Surrogate-model predictions for known or invented materials (not simulated directly):

## Y3ScO4Br4 (space group Amm2)
ML-DFT (r2SCAN) results
formation energy from the elements: -3.2 eV atom⁻¹

## NbGa7Cu8Se8S8 (space group C2), (110)-oriented surface
ML-DFT (r2SCAN) results
surface formation energy: 0.4 J m⁻²

## MoBi3GaCr6Sr5O24 (space group Pbam)
ML-hybrid DFT (HSE06) results
predicted electronic band gap: 1.7 eV

## amorphous Si69Mg27Y4 oxide
ML-DFT (r2SCAN) results
remark: a learned potential made the glass
energy of formation: -3.0 eV atom⁻¹

## Cu6Sb2Ru3Au (space group P4/mmm)
ML-DFT (r2SCAN) results
formation energy from the elements: 0.1 eV atom⁻¹

## H-terminated diamond(111) covered by TiSi
ML-r2SCAN with HSE06 band edges results
remark: this method failed a lab check
n-SBH: 4.7 eV

## amorphous SiO2/HfO2 gate stack with 75% Zr–25% Pr oxide dipole layer
ML-DFT (r2SCAN) results
remark: a learned potential made the glass; this method failed a lab check; the HfO2 is largely crystalline
change in threshold voltage: -0.24 V

## β-Al0.25In0.25Ga1.5O3/β-AlIn0.25Ga0.75O3 on β-Ga2O3(−201)
an ML model of a dielectric-dependent hybrid + SOC results
remark: this method failed a lab check
electron barrier from β-Al0.25In0.25Ga1.5O3 into β-AlIn0.25Ga0.75O3: 0.5 eV

## Ta2BaGeS4 (space group C2221)
ML-r2SCAN and r2SCAN+rVV10 results
static dielectric constant κ: 18

## FeHo6Si2S14 (space group P3)
ML-hybrid DFT (HSE06) results
high-frequency dielectric constant ε∞: 6.1

## amorphous Ge0.41Te0.37Se0.22
ML-r2SCAN with HSE06's shift results
remark: a learned potential made the glass; this method failed a lab check
predicted Tauc gap energy ET: 0.6 eV

## NaMgTl (space group P4/nmm)
ML-DFT (r2SCAN) results
plasma frequency ωp: 4.8 eV